interface of BaTi0.25Hf0.75O3 with LaScO3, strained to LaScO3 (001) by an ML model of a dielectric-dependent hybrid+SOC (remark: this method failed a lab check) -> VBO (BaHf0.75Ti0.25O3 relative to LaScO3) -0.14 eV
SrAg2Ge2 [I4/mmm] by ML-r2SCAN -> elastic shear modulus 35.5 GPa
monoclinic AgCrZrS4 [No. 10], at 300 K by ML-r2SCAN -> lattice contribution to thermal conductivity in the isotopically pure limit 1.43 W/(m·K)
monoclinic Ca2CdMoO6 [No. 14], (10-1) surface, from the bulk band edges by ML-HSE06 -> E_vac − E_VBM 7.38 eV
amorphous Co61Si17B22 by ML-r2SCAN (remark: a learned potential made the glass) -> energy of formation ΔEf -0.10 eV/atom
GdB6 on AlGaN2(000-1) by ML-r2SCAN with HSE06 band edges (remark: this method failed a lab check; 4f levels left out) -> barrier height ΦBn 1.48 eV
R-3m Sb2Te3(0001) on a P42/mnm Bi2MgO6(100) substrate by ML-r2SCAN+rVV10 with HSE06 band edges -> VBO (Sb2Te3 relative to Bi2MgO6) 1.79 eV
Cd3(BO3)2 [Pnnm] by ML-DD-r2SCANH with spin-orbit coupling -> predicted band-gap energy 4.62 eV
trigonal ZnSbIrAu [No. 164], (11-20) surface by ML-r2SCAN+rVV10 -> vacuum work function 4.80 eV
Fm-3m SnTe(100) on an I-4m2 KGa3(110) substrate by ML-r2SCAN+rVV10 with HSE06 band edges -> VBO (SnTe relative to KGa3) 0.04 eV
triclinic Ba3LuAlH2O5 [No. 2] by ML-r2SCAN -> r2SCAN-calculated ε_inf 3.75
tetragonal Pt3ZnSn6 [No. 139] by ML-r2SCAN -> elastic shear modulus 27.4 GPa
NbO/β-Ga2O3(100) stack by ML-r2SCAN -> interface energy E_int -2.44 J/m2
amorphous Ga29As14Se57 by ML-r2SCAN+rVV10 (remark: a learned potential made the glass) -> energy of formation ΔEf -0.42 eV/atom
tetragonal GdMnO4 [No. 141] by ML-HSE06 -> predicted band-gap energy 3.01 eV
tetragonal Ag2UF8 [No. 139], vacancy on the F sublattice (VF) by ML-DD-RSH-CAM (remark: further charges may be stable) -> (0/+1) level relative to the valence band maximum 2.52 eV
orthorhombic Cd2BeGa3As3S3 [No. 25] by ML-r2SCAN -> elastic shear modulus 34.5 GPa
triclinic DyAg15Al7[BO3(OH)](BO4)7 [No. 1] by ML-r2SCAN -> elastic shear modulus 38.7 GPa
orthorhombic ordered Ba0.125Sr0.875F2 [No. 62] by ML-r2SCAN -> static relative permittivity 7.5
Y4Mg3Pt2 [C2/m] by ML-r2SCAN -> plasma frequency 2.69 eV
tetragonal BaCuTeF [No. 129], (112) surface by ML-r2SCAN -> E_vac − E_VBM 3.39 eV
orthorhombic Mg2C3 [No. 58], H at an interstitial site (H_i) by an ML model of the study of a defect (r2SCAN, against HSE06's band edges) (remark: further charges may be stable) -> defect formation energy for a midgap Fermi level, minimized over the allowed atomic chemical potentials 1.56 eV
La3Ni on amorphous HfO2 by ML-r2SCAN (remark: a learned potential made the glass) -> rigid work of separation 3.13 J/m2
tetragonal Rb9BiTe6 [No. 87] by ML-r2SCAN+rVV10 -> hole effective mass 7.7 m_e